Estimates, from a fitted model

For each compound: ML-estimated band-gap energy [electron volts]; ML-estimated volume modulus [GPa]; ML-estimated melting point [kelvin]
Pb0.99Sr0.01O, 2.28, 23, 1100
Na2Nb4S4O19, 3.46, 38, 1100
Sr4V2Se6O19.74S1.26, 2.85, 47, 1200
Cu4SnS3.36Se0.64, 1.07, 67, 1100
K2.85Rb0.15NdAs2S8, 2.31, 19, 950
CuIn0.45Ga0.55Se2, 1.30, 61, 1200
Sn0.27Ca0.73Se, 1.82, 50, 1700
Mg0.8Cd0.2S, 4.01, 59, 1700